Estimated by a model fitted to DFT

estimated HSE06 predicts that Br in place of one O atom paired with a Cu_Al substitution in θ-Al2O3 has a binding energy for Br_O(+1) + Cu_Al(-1) → Br_O–Cu_Al(0) of 1.54 eV. ML-estimated HSE06 gives Ni hopping via vacancies in Ga2O3 in C2/m (β-phase, on Ga's site, paired with a vacancy of Ga, charge +4) a kinetic barrier to long-range diffusion of 2.77 eV. surrogate HSE06 predicts that interstitial P atoms in the +3 charge state in SiC in F-43m (3C) has a migration enthalpy of 2.65 eV. ML-estimated HSE06 gives Al at a site normally held by Hf in the first coordination shell of an interstitial N atom in monoclinic HfO2 (remark: shallow levels aren't counted) a ε(-2/-4) referenced to the valence band edge of 4 eV. surrogate HSE06 gives the nearest-neighbour pair of Nb substituting for Si and a single Zr atom replacing Si in α-quartz SiO2 (remark: shallow levels aren't counted) a thermodynamic charge transition level (+1/0) from the valence band of 4.46 eV. ML-predicted HSE06 predicts that a Fe_Ga substitution paired with Hf in place of one Ga atom in hexagonal GaN (remark: shallow levels aren't counted) has a CBM-referenced depth of ε(+1/0) of 1.06 eV. ML-estimated HSE06 gives In on B's site next to Mo on B's site in BN in F-43m (remark: shallow levels aren't counted) a ε(+3/+2) − E_V of 1.02 eV. ML-HSE06 gives a carbon atom occupying an oxygen site next to gallium at a lanthanum site in hexagonal La2O3 (remark: shallow levels aren't counted) a ε(+6/+4) measured down from the conduction band edge of 3.04 eV.